Estimates for ideal, clean interfaces

crystal, functional, remark, result
trigonal PtSe₂(0001) covered by MAX-phase Ti₂GaN(0001), estimated r²SCAN+rVV10, -, work of separation per unit area 2.7 J m-2
Pt(111) on OsO2(101) (rutile structure), estimated r²SCAN+rVV10, "this method has passed no lab check, and failed one on pairs that react", interface separation energy 2.2 J m-2
rhombohedral KErS₂(0001) covered by trigonal La₂O₃(011̄1), estimated r²SCAN+rVV10, -, work of separation per unit area 0.3 J m-2
cubic K₂O(111) covered by B2 TbMg(111), estimated r²SCAN+rVV10, this method failed a lab check: work of separation, work of separation per unit area 1 J m-2
cubic SrF₂(111) covered by orthorhombic Pt₂Ge₃(001), estimated r²SCAN+rVV10, this method failed a lab check: work of separation, work of separation per unit area 0.4 J m-2
trigonal Sc₂C(0001) covered by trigonal PtSe₂(0001), estimated r²SCAN+rVV10, -, work of separation per unit area 2.4 J m-2
Cd(0001)–LiCl(001) interface, estimated r²SCAN+rVV10, this method failed a lab check: a work of adhesion's change between two substrates, interface separation energy 0.3 J m-2
tetragonal TiAl(001) covered by body-centered tetragonal In(110), estimated r²SCAN+rVV10, -, work of separation per unit area 3 J m-2
cubic GaN(110) covered by bcc Ta(100), estimated r²SCAN+rVV10, this method failed a lab check: work of separation, work of separation per unit area 3.1 J m-2
cubic HoTe(100) covered by fcc Pb(111), estimated r²SCAN+rVV10, -, work of separation per unit area 0.9 J m-2
rhombohedral Ba₂BiSbO₆(101̄1) covered by trigonal MgAl₂C₂(0001), estimated r²SCAN+rVV10, -, work of separation per unit area 1.2 J m-2
cubic Rb₂PtCl₆(100) covered by orthorhombic ThS₂(001), estimated r²SCAN+rVV10, -, work of separation per unit area 0.5 J m-2